At the ML-r2SCANh level, RaTaNbO6 (P-3) (remark: without LO-TO splitting) shows a top optical phonon of 796 cm⁻¹.
At the ML-r2SCAN+rVV10 level, Li3BAs2 (C2/c) (remark: without LO-TO splitting) shows a top optical phonon of 980 cm⁻¹.
According to ML-r2SCAN, Al2Mg5As6 (Pbam) (remark: without LO-TO splitting) has a top optical phonon of 371 cm⁻¹.
According to ML-r2SCAN+rVV10, YSbS3 (P1) (remark: without LO-TO splitting) has a top optical phonon of 335 cm⁻¹.
According to ML-r2SCAN, BeAl2O4 (Pnma) (remark: without LO-TO splitting) has a top optical phonon of 985 cm⁻¹.
According to ML-r2SCAN+rVV10, Ca4Te2SeS (P2/m) (remark: without LO-TO splitting) has a top optical phonon of 251 cm⁻¹.
According to ML-r2SCAN, ZrGe7F32 (I-43m) (remark: without LO-TO splitting) has a top optical phonon of 793 cm⁻¹.
According to ML-r2SCAN+U, FeAs3O6 (Cmc21) (remark: without LO-TO splitting) has a top optical phonon of 837 cm⁻¹.
According to ML-r2SCAN, AgC4PN4F2 (Pbcm) (remark: without LO-TO splitting) has a top optical phonon of 2215 cm⁻¹.
According to ML-r2SCAN, Mn2SiO5 (C2/c) (remark: without LO-TO splitting) has a top optical phonon of 975 cm⁻¹.
At the ML-r2SCAN level, K3SbS3 (potassium trithioantimonate(III)) (R3c) (remark: without LO-TO splitting) shows a top optical phonon of 330 cm⁻¹.
According to ML-r2SCANh, Na2CdGeO4 (I-42m) (remark: without LO-TO splitting) has a top optical phonon of 733 cm⁻¹.
According to ML-r2SCAN+rVV10, Cs2Be3S4 (Ibam) (remark: without LO-TO splitting) has a top optical phonon of 621 cm⁻¹.
According to ML-r2SCAN, CaSiO3 (monocalcium silicate) (C2/m) (remark: without LO-TO splitting) has a top optical phonon of 1069 cm⁻¹.
At the ML-r2SCAN level, SrRbP3O9 (P-6c2) (remark: without LO-TO splitting) shows a top optical phonon of 1306 cm⁻¹.
At the ML-r2SCAN+U+rVV10 level, Mo2AgO2F6 (C2/m) (remark: without LO-TO splitting) shows a top optical phonon of 740 cm⁻¹.
According to ML-r2SCAN+U, TiZrMnO6 (P4_2nm) (remark: without LO-TO splitting) has a top optical phonon of 797 cm⁻¹.
According to ML-r2SCAN, Ta3Sr3Na2AsO14 (R32) (remark: without LO-TO splitting) has a top optical phonon of 871 cm⁻¹.
According to ML-HSEsol, NbTiBi2NdO9 (P2_1) (remark: without LO-TO splitting) has a top optical phonon of 883 cm⁻¹.
According to ML-r2SCAN+U, InU2Ba4CsO10 (Immm) (remark: without LO-TO splitting) has a top optical phonon of 662 cm⁻¹.
At the ML-r2SCAN level, Ca2GePdN4 (I-4) (remark: without LO-TO splitting) shows a top optical phonon of 793 cm⁻¹.
According to ML-HSE06, IrInAs4 (Pc) (remark: without LO-TO splitting) has a top optical phonon of 286 cm⁻¹.
According to ML-r2SCAN+U, CoBF5 (C2/c) (remark: without LO-TO splitting) has a top optical phonon of 1104 cm⁻¹.
According to ML-r2SCAN+U, Nb2O5 (niobia) (Cc) (remark: without LO-TO splitting) has a top optical phonon of 936 cm⁻¹.
According to ML-r2SCANh, BeZnO2 (R3m) (remark: without LO-TO splitting) has a top optical phonon of 775 cm⁻¹.
According to ML-r2SCAN, BiFeY2Sb4O16 (P4_2) (remark: without LO-TO splitting) has a top optical phonon of 770 cm⁻¹.
According to ML-r2SCAN+U, MnB2S4O16 (P2_1/c) (remark: without LO-TO splitting) has a top optical phonon of 1436 cm⁻¹.
At the ML-r2SCAN level, W6ZnHf3O19 (Pnnm) (remark: without LO-TO splitting) shows a top optical phonon of 852 cm⁻¹.
According to ML-r2SCAN+rVV10, LiCd2NbSe4 (Ama2) (remark: without LO-TO splitting) has a top optical phonon of 366 cm⁻¹.
According to ML-r2SCAN, Tm3AlC (Pm-3m) (remark: without LO-TO splitting) has a top optical phonon of 369 cm⁻¹.
According to ML-r2SCAN+U, CrLiF6 (R-3) (remark: without LO-TO splitting) has a top optical phonon of 690 cm⁻¹.
According to ML-r2SCAN, LaYScSbO7 (Imma) (remark: without LO-TO splitting) has a top optical phonon of 763 cm⁻¹.